Rough figures, taken from calculations and perturbed at random.

If you need the minimum energy found with respect to the nearest pair for charge +1 and defect–defect distance 4.6 Å for P on Si's site next to Sn on Ge's site in zinc-blende SiGe (F-43m, an ordered alloy) (remark: P_Si–Sn_Ge(+1) can rearrange into a lower defect), approximate r2SCAN gives 0.4 eV.
Question: For interstitial Mo (Mo_{i}) diffusion in hexagonal La2O3 (6+ charge state), what is the migration energy barrier Em parallel to the (0 0 1) plane in approximate r2SCAN? Answer: 1.6 eV.
System: single-layer SnSe supported on Pd(110) (remark: the sheet didn't stay whole); functional: approximate r2SCAN+rVV10; unrelaxed work of separation W_sep: 3.69 J/m2.
Method: approximate HSE06; property: complex binding energy for F_{O}′ + Mg_{Al}′ -> (F_{O}–Mg_{Al})′′ (positive means attraction); structure: the F–Mg complex (F_{O}–Mg_{Al}) in theta-Al2O3 (C2/m, no. 12); value: about 0.1 eV.
Q: What is the approximate r2SCAN+rVV10 with HSE06 band edges valence band step from PtS2 to MoSeTe for a bilayer with PtS2 on top of MoSeTe (remark: this method failed a lab check: barrier for holes)? A: about 2.14 eV.
The table lists the approximate r2SCAN+rVV10 unrelaxed work of separation W_sep for monolayer h-BN on Pb(111) as 0.04 J/m2.
The entry for the As-doped a-Ti0.50Si0.50/Si contact (sample 11, dopant on Si site 1 in plane 5, with 4 Si neighbors) records the approximate HSE06 (VASP, unrelaxed, k points: 2) energy of segregation from the bulk as -0.1 eV.
For the migration energy barrier Em parallel to the (0 0 1) plane for interstitial N (N_{i}) diffusion in bulk 2H-WS2 (1- charge state), the approximate HSE06 value is 2.67 eV.
Using approximate HSE06, we find that the complex binding energy for neutral pair from neutral constituents (positive means attraction) for Be on Ga's site next to Be on Ga's site in β-Ga2O3 (C2/m) is 0.0 eV.
We report the approximate HSE06 with spin–orbit coupling conduction band step from Si0.78125Ge0.21875 to Si for the Si0.78125Ge0.21875/Si heterojunction (substrate: Si(110)) as about 0.0 eV.
System: Fm-3m ThSe(100) on a P42/mnm IrO2(110) substrate; functional: approximate r2SCAN+rVV10; interfacial work of separation: 4.37 J/m2.
